Learned estimates of DFT results for possibly hypothetical materials.

With an ML model of a learned potential, we obtain for Al₂₃Sr₉.₇Si₇.₇O₅₉.₆ glass a density of 3.2 g/cc. Calculations on amorphous As68Al23Ta9 oxide with ML-DFT-r2SCAN (remark: a learned potential made the glass) yield a formation energy of -2.3 eV atom⁻¹. With ML-DFT-r2SCAN, we obtain for orthorhombic SrNiAl₄ (space group No. 51) an electrical resistivity at 300 K of 25 micro-ohm cm. With an ML model of a dielectric-dependent hybrid with spin–orbit coupling, we obtain for the junction between Ba₀.₅Sr₀.₅HfO₃ and K₀.₅Ag₀.₅Ta₀.₇₅Sb₀.₂₅O₃ on a (001) Ba₀.₅Ca₀.₅Ge₀.₅Ti₀.₅O₃ substrate (remark: this method failed a lab check) a VBM of Ba₀.₅Sr₀.₅HfO₃ relative to K₀.₅Ag₀.₅Ta₀.₇₅Sb₀.₂₅O₃ of -0.2 eV. Calculations on Ba(110) on GaN(11−20) (wurtzite structure) with ML-r²SCAN+rVV10 (remark: this method failed a lab check) yield a work of separation (WoS) of 1.5 J m⁻². Calculations on a (100)-oriented monoclinic Ni₃GeSe₅ surface (space group No. 10) with ML-RPBE yield a RPBE-calculated chlorine adsorption energy ΔE_Cl* of 0.2 eV. Calculations on Ba2YMg2 (space group Cmmm) with ML-DFT-r2SCAN yield a predicted band-gap energy of 0.0 eV. With ML-PBEsol with spin–orbit coupling, we obtain for orthorhombic ZrIrGa (space group No. 62) an electrical resistivity at 300 K of 70 micro-ohm cm. With an ML model of the study of adsorption in HSE06 (starting from r²SCAN's structures), we obtain for a (103)-oriented tetragonal PaTi₂Mn₂Zn₂GaSn₃ surface (space group No. 107) a HSE06 adsorption energy of H of -0.7 eV. Calculations on the TiN(001)–tetragonal zirconia-type HfO₂(101) interface with ML-r²SCAN+rVV10 (remark: this method failed a lab check) yield a work of separation (WoS) of 1.4 J m⁻². With ML-r²SCAN+rVV10, we obtain for the 1L-ZrS₃/Pb(111) interface a work of separation without relaxation of 0.4 J m⁻². With ML-r²SCAN+rVV10, we obtain for R-3c Al6Ge5(10-11) on Fd-3m Si(100) (remark: this method failed a lab check) a work of interfacial separation of 2.1 J m⁻².